Machine-learning estimates for materials that may not exist.

Calculations on cubic ScMn4Cu in F-43m, No. 216 with ML-DFT (r2SCAN) yield a reflectance at a wavelength of 650 nm of 58 %.

With ML-r²SCAN+rVV10, we obtain for trigonal VNbCLu2 in P3m1, No. 156 a hyperbolic bandwidth of 0.00 eV.

With ML-DFT (r2SCAN), we obtain for monoclinic Na2Al6GaFe3Ni12 in C2/m, No. 12 a magnitude of the spin polarisation of the Fermi-level density of states of 8 %.

With ML-DFT (r2SCAN), we obtain for tetragonal La2OsMgC in P4/mmm, No. 123 a CIE 1976 lightness of 79.